F<sub>6</sub>PbPu [R-3m] by ML-r2SCAN+U => predicted band gap 2.0 eV
NiO<sub>7</sub>SnSr<sub>2</sub>Zn<sub>2</sub> (1 1 4) [I-42m] by ML-r²SCAN => surface energy 1.1 J/m²
K0.5Ag0.5TaO3/SrSnO3 on NaNbO3(001) by an ML model of a dielectric-dependent hybrid + SOC (remark: this method failed a lab check) => hole barrier from the first layer into the second 1.0 eV
Ta5Sn3B [P3m1], (10-12) surface by ML-r²SCAN => work function 4.3 eV
amorphous Ge61Si11Se28 by ML-HSE06 (remark: a learned potential made the glass) => predicted gap without tail states 1.6 eV
AlBiGa (0 0 1) [P2<sub>1</sub>/m] by ML-r²SCAN => work function 4.1 eV
BaSe<sub>6</sub>SnZr<sub>2</sub> [R-3] by ML-r2SCAN, without spin-orbit coupling, averaged at 300 K, over all directions => mean hole mass 0.7 mₑ
HfO<sub>3</sub>V [R3c] by ML-HSE06, on the structure from r2SCAN+U => electronic permittivity 4.9
Ag<sub>5</sub>CdMg<sub>2</sub> [Pbam], neutral Mg vacancy (V<sub>Mg</sub>), magnesium-rich environment by ML-r²SCAN => formation energy 1.2 eV
Ba<sub>7</sub>N<sub>9</sub>NbSi<sub>2</sub> (1 1 1) [P2<sub>1</sub>/m], from the bulk band edges by ML-HSE06 => ionization potential 2.1 eV
O<sub>8</sub>Sb<sub>4</sub>Zr [P-4b2] by ML-r2SCAN+rVV10 => hole mass 2.9 m_e
hexagonal BeO (10-10) on top of monoclinic In<sub>2</sub>Ge<sub>2</sub>O<sub>7</sub> (010) by ML-r2SCAN+rVV10 with HSE06 band edges => valence offset (film less substrate) 0.1 eV